Co-Ni-Pt compound Co₃Ni₄Pt₂ (P4/n, #85) by ML-r2SCAN, quasi-harmonic to first order => direction-averaged linear expansion coefficient αL(300 K) computed with the r2SCAN functional 11.5 ppm/K
ScAlTe₃ (scandium aluminum telluride) (Pnma, #62) by ML-r2SCAN, quasi-harmonic to first order => direction-averaged linear expansion coefficient αL(300 K) computed with the r2SCAN functional 11.4 ppm/K
Ni₂SiO₄ (Pnma, #62) by ML-r2SCAN, quasi-harmonic to first order => direction-averaged linear expansion coefficient αL(300 K) computed with the r2SCAN functional 7.7 ppm/K
HfAgTe (hafnium silver telluride) (Pnma, #62) by ML-r2SCAN, quasi-harmonic to first order => direction-averaged linear expansion coefficient αL(300 K) computed with the r2SCAN functional 15.2 ppm/K
Si₂O(BO₃)₂ (Pnn2, #34) by ML-r2SCAN, quasi-harmonic to first order => direction-averaged linear expansion coefficient αL(300 K) computed with the r2SCAN functional 8.8 ppm/K
La6Ti3Fe4Sn6 (R3m) by ML-r2SCAN, quasi-harmonic to first order => direction-averaged linear expansion coefficient αL(300 K) computed with the r2SCAN functional 10.8 ppm/K
Sr-Sm-Al compound SrSmAl₄ (F4̄3m, #216) by ML-r2SCAN, quasi-harmonic to first order => direction-averaged linear expansion coefficient αL(300 K) computed with the r2SCAN functional 13.3 ppm/K
K₈Sr₆Lu₆SnTe₇O₄₂ (R3̄, #148) by ML-r2SCAN, quasi-harmonic to first order => direction-averaged linear expansion coefficient αL(300 K) computed with the r2SCAN functional 8.3 ppm/K
Ti₆Ni₂₀Si₁₃ (titanium nickel silicide) (P1̄, #2) by ML-r2SCAN, quasi-harmonic to first order => direction-averaged linear expansion coefficient αL(300 K) computed with the r2SCAN functional 9.6 ppm/K
Sc₂CAs (P6₃/mmc, #194) by ML-r2SCAN, quasi-harmonic to first order => direction-averaged linear expansion coefficient αL(300 K) computed with the r2SCAN functional 9.5 ppm/K
YZrScGeO₇ (R3m, #160) by ML-r2SCAN => orientation-averaged linear expansion coefficient α(300 K) 6.4 ppm/K
Sc₁₈In₂Sn₄PdAu₂ (P6̄2m, #189) by ML-r2SCAN => orientation-averaged linear expansion coefficient α(300 K) 11.2 ppm/K
MgLuO₃ (magnesium lutetium oxide) (C2/c, #15) by ML-r2SCAN => orientation-averaged linear expansion coefficient α(300 K) 7.6 ppm/K
LaCuSnTe (lanthanum copper tin telluride) (C222, #21) by ML-r2SCAN, quasi-harmonic to first order => direction-averaged linear expansion coefficient αL(300 K) computed with the r2SCAN functional 15.1 ppm/K
Ca₃ZnAl₄O₁₀ (calcium zinc aluminum oxide) (Pca2₁, #29) by ML-r2SCAN, quasi-harmonic to first order => direction-averaged linear expansion coefficient αL(300 K) computed with the r2SCAN functional 7.5 ppm/K
PtGeO₄ (P2/m, #10) by ML-r2SCAN, quasi-harmonic to first order => direction-averaged linear expansion coefficient αL(300 K) computed with the r2SCAN functional 5.1 ppm/K
AlTaO₄ (aluminum tantalum oxide) (Pbcn, #60) by ML-r2SCAN => orientation-averaged linear expansion coefficient α(300 K) 4.3 ppm/K
Fe₂BRu (P2/m, #10) by ML-r2SCAN => orientation-averaged linear expansion coefficient α(300 K) 8.6 ppm/K
FIr₂P₂ (I4/mmm, #139) by ML-r2SCAN => orientation-averaged linear expansion coefficient α(300 K) 7.8 ppm/K
AlV2InS8 (P-1) by ML-r2SCAN => orientation-averaged linear expansion coefficient α(300 K) 16.5 ppm/K
Ba₅ZrIn₆PdO₁₈ (Fm3̄m, #225) by ML-r2SCAN => orientation-averaged linear expansion coefficient α(300 K) 9.5 ppm/K
La₂MgZnS₅ (lanthanum magnesium zinc sulfide) (P1̄, #2) by ML-r2SCAN => orientation-averaged linear expansion coefficient α(300 K) 13.3 ppm/K
Li₃Mo₃N₅ (lithium molybdenum nitride) (Imm2, #44) by ML-r2SCAN, quasi-harmonic to first order => direction-averaged linear expansion coefficient αL(300 K) computed with the r2SCAN functional 7.3 ppm/K
Ba₆Ga₅O₁₁ (barium gallium oxide) (P4cc, #103) by ML-r2SCAN, quasi-harmonic to first order => direction-averaged linear expansion coefficient αL(300 K) computed with the r2SCAN functional 11.1 ppm/K